{"formula": "KNbO3/BiGa0.25Sc0.75O3 on La0.5Y0.5ScO3(001)", "xc": "an ML model of a dielectric-dependent hybrid + SOC", "remark": "this method failed a lab check", "conduction-band edge of BiGa0.25Sc0.75O3 above that of KNbO3 [eV]": 1.29}
{"formula": "BaSn0.5Ge0.5O3/Sr0.5Ca0.5Hf0.25Sn0.75O3 heterojunction (substrate: K0.5Ag0.5TaO3(001))", "xc": "an ML model of a dielectric-dependent hybrid + SOC", "remark": "this method failed a lab check", "conduction-band edge of Sr0.5Ca0.5Hf0.25Sn0.75O3 above that of BaSn0.5Ge0.5O3 [eV]": 3.15}
{"formula": "BiSc0.5In0.5O3/BiScO3 heterojunction (substrate: KTaO3(001))", "xc": "an ML model of a dielectric-dependent hybrid + SOC", "remark": "this method failed a lab check", "conduction-band edge of BiScO3 above that of BiSc0.5In0.5O3 [eV]": -0.04}
{"formula": "LaScO3/YGa0.25Lu0.75O3 on NaSbO3(001)", "xc": "an ML model of a dielectric-dependent hybrid + SOC", "remark": "this method failed a lab check", "conduction-band edge of YGa0.25Lu0.75O3 above that of LaScO3 [eV]": 0.15}
{"formula": "BiYO3/AgTaO3 heterojunction (substrate: AgTaO3(001))", "xc": "an ML model of a dielectric-dependent hybrid + SOC", "remark": "this method failed a lab check", "conduction-band edge of AgTaO3 above that of BiYO3 [eV]": -0.90}
{"formula": "β-Al0.25In0.25Ga1.5O3/β-(Al0.75Ga0.25)2O3 heterojunction (substrate: β-Ga2O3(−201))", "xc": "an ML model of a dielectric-dependent hybrid + SOC", "remark": "this method failed a lab check", "conduction-band edge of β-Al1.5Ga0.5O3 above that of β-Al0.25In0.25Ga1.5O3 [eV]": 1.08}
{"formula": "PbSnO3/LaSc0.25In0.75O3 heterojunction (substrate: K0.5Na0.5TaO3(001))", "xc": "an ML model of a dielectric-dependent hybrid + SOC", "remark": "this method failed a lab check", "conduction-band edge of LaSc0.25In0.75O3 above that of PbSnO3 [eV]": 2.10}
{"formula": "LaAl0.75Y0.25O3/CaSnO3 heterojunction (substrate: AgSbO3(001))", "xc": "an ML model of a dielectric-dependent hybrid + SOC", "remark": "this method failed a lab check", "conduction-band edge of CaSnO3 above that of LaAl0.75Y0.25O3 [eV]": -1.91}
{"formula": "β-(In0.125Ga0.875)2O3/β-(Al0.75Ga0.25)2O3 heterojunction (substrate: β-Al1.5In0.5O3(−201))", "xc": "an ML model of a dielectric-dependent hybrid + SOC", "remark": "this method failed a lab check", "conduction-band edge of β-Al1.5Ga0.5O3 above that of β-In0.25Ga1.75O3 [eV]": 1.22}
{"formula": "β-Al0.75In0.25GaO3/β-Al1.25Ga0.75O3 on β-Al1.25In0.5Ga0.25O3(−201)", "xc": "an ML model of a dielectric-dependent hybrid + SOC", "remark": "this method failed a lab check", "conduction-band edge of β-Al1.25Ga0.75O3 above that of β-Al0.75In0.25GaO3 [eV]": 0.46}
{"formula": "β-(Al0.75In0.25)2O3/β-(Al0.25Ga0.75)2O3 heterojunction (substrate: β-Al0.75In0.25GaO3(010))", "xc": "an ML model of a dielectric-dependent hybrid + SOC", "remark": "this method failed a lab check", "conduction-band edge of β-Al0.5Ga1.5O3 above that of β-Al1.5In0.5O3 [eV]": -0.32}
{"formula": "SrHfO3/Y0.5Bi0.5ScO3 heterojunction (substrate: LaGa0.75Sc0.25O3(001))", "xc": "an ML model of a dielectric-dependent hybrid + SOC", "remark": "this method failed a lab check", "conduction-band edge of Y0.5Bi0.5ScO3 above that of SrHfO3 [eV]": -0.77}
{"formula": "BaTiO3/KNb0.5Sb0.5O3 heterojunction (substrate: LaAlO3(001))", "xc": "an ML model of a dielectric-dependent hybrid + SOC", "remark": "this method failed a lab check", "conduction-band edge of KNb0.5Sb0.5O3 above that of BaTiO3 [eV]": 0.98}
{"formula": "Ba0.5Pb0.5Hf0.25Sn0.75O3/LaGaO3 heterojunction (substrate: NaNbO3(001))", "xc": "an ML model of a dielectric-dependent hybrid + SOC", "remark": "this method failed a lab check", "conduction-band edge of LaGaO3 above that of Ba0.5Pb0.5Hf0.25Sn0.75O3 [eV]": 1.34}
{"formula": "PbSnO3/LaInO3 heterojunction (substrate: NaTaO3(001))", "xc": "an ML model of a dielectric-dependent hybrid + SOC", "remark": "this method failed a lab check", "conduction-band edge of LaInO3 above that of PbSnO3 [eV]": 1.51}
{"formula": "SrTiO3/Y0.5Bi0.5GaO3 on GdScO3(001)", "xc": "an ML model of a dielectric-dependent hybrid + SOC", "remark": "this method failed a lab check", "conduction-band edge of Y0.5Bi0.5GaO3 above that of SrTiO3 [eV]": 1.41}
{"formula": "β-Al0.5In0.25Ga1.25O3/β-Al0.5Ga1.5O3 on β-Al1.25Sc0.75O3(−201)", "xc": "an ML model of a dielectric-dependent hybrid + SOC", "remark": "this method failed a lab check", "conduction-band edge of β-Al0.5Ga1.5O3 above that of β-Al0.5In0.25Ga1.25O3 [eV]": 0.17}
{"formula": "β-Al1.5Ga0.5O3/β-Al0.25In0.5Ga1.25O3 on β-In0.25Ga1.75O3(001)", "xc": "an ML model of a dielectric-dependent hybrid + SOC", "remark": "this method failed a lab check", "conduction-band edge of β-Al0.25In0.5Ga1.25O3 above that of β-Al1.5Ga0.5O3 [eV]": -1.30}
{"formula": "β-AlGaO3/β-Al0.75In0.25GaO3 heterojunction (substrate: β-Al0.25Ga1.75O3(010))", "xc": "an ML model of a dielectric-dependent hybrid + SOC", "remark": "this method failed a lab check", "conduction-band edge of β-Al0.75In0.25GaO3 above that of β-AlGaO3 [eV]": -0.60}
{"formula": "PbTiO3/SrTi0.75Ge0.25O3 heterojunction (substrate: LaAlO3(001))", "xc": "an ML model of a dielectric-dependent hybrid + SOC", "remark": "this method failed a lab check", "conduction-band edge of SrTi0.75Ge0.25O3 above that of PbTiO3 [eV]": 0.18}
{"formula": "Ba0.5Ca0.5HfO3/BiGaO3 heterojunction (substrate: KNbO3(001))", "xc": "an ML model of a dielectric-dependent hybrid + SOC", "remark": "this method failed a lab check", "conduction-band edge of BiGaO3 above that of Ba0.5Ca0.5HfO3 [eV]": -1.55}
{"formula": "PbTiO3/LaAl0.25Y0.75O3 heterojunction (substrate: SrTiO3(001))", "xc": "an ML model of a dielectric-dependent hybrid + SOC", "remark": "this method failed a lab check", "conduction-band edge of LaAl0.25Y0.75O3 above that of PbTiO3 [eV]": 3.26}
{"formula": "SrZr0.25Sn0.75O3/Ba0.5Sr0.5ZrO3 heterojunction (substrate: KTaO3(001))", "xc": "an ML model of a dielectric-dependent hybrid + SOC", "remark": "this method failed a lab check", "conduction-band edge of Ba0.5Sr0.5ZrO3 above that of SrZr0.25Sn0.75O3 [eV]": 0.22}
{"formula": "SrHfO3/KNbO3 heterojunction (substrate: Ba0.5Pb0.5Zr0.5Sn0.5O3(001))", "xc": "an ML model of a dielectric-dependent hybrid + SOC", "remark": "this method failed a lab check", "conduction-band edge of KNbO3 above that of SrHfO3 [eV]": -3.02}